Learned estimates of DFT results for possibly hypothetical materials

formula & symmetry & system & method & remark & result \\
\hline
BaRh2P2 & I4/mmm & - & ML-DFT (r2SCAN) & - & bulk modulus 94 GPa \\
Ti$_{6}$SrO$_{13}$ & P$\bar{1}$, #2 & ($\bar{1}$ 2 1) facet & ML-DFT (r2SCAN) & - & ionization potential 7.3 eV \\
NaBiTe2 & C2/c & - & ML-r²SCAN+rVV10 & - & bulk modulus 29 GPa \\
Ti$_{6}$CBi & R$\bar{3}$m, #166 & (0001) facet & ML-DFT (r2SCAN) & - & work function 4.3 eV \\
AlSeBr & P3m1 & - & ML-r²SCAN+rVV10 & - & predicted band gap 3.2 eV \\
MgAg$_{2}$SiTe$_{4}$ & I$\bar{4}$2m, #121 & magnesium-site sodium, at the defect's most favorable μ limit & ML-r²SCAN+rVV10 with HSE06 band edges & further charges may be stable & formation energy with Fermi level in mid gap 0.1 eV \\
interface between Nb$_{0.8}$Ta$_{0.2}$O$_{2.5}$ and 4H-SiC & - & - & ML-r²SCAN with hybrid band edges & a learned potential made the glass; this method failed a lab check & electron barrier -0.1 eV \\
Sc$_{3}$S$_{3}$N & R$\bar{3}$m, #166 & nitrogen monovacancy & ML-DD-RSH-CAM & further charges may be stable & transition level above valence band (0/-1) 2.6 eV \\
Ge/Cd0.25Mg0.75S on Ge(001) & - & - & ML-HSE06 + SOC & this method failed a lab check & electron barrier from the first layer into the second 0.2 eV \\
MgIBr & Cm, #8 & temperature: 300 & ML-r²SCAN+rVV10 & - & mean lattice thermal conductivity with one isotope of each element at 300 K by the Boltzmann equation in r2SCAN 2.0 W/(m K) \\
amorphous 30.4P$_{2}$O$_{5}$–51.9TiO$_{2}$–17.8In$_{2}$O$_{3}$ (mol%) & - & - & ML-r²SCAN+rVV10 & a learned potential made the glass & density 3.8 g/cm³ \\
Ga$_{4}$Ti$_{4}$Zr$_{4}$N$_{7}$ & I222, #23 & titanium–gallium anti-site defect pair, charge: 0 & ML-DFT (r2SCAN) & - & energy to exchange two nearby atoms 2.3 eV \\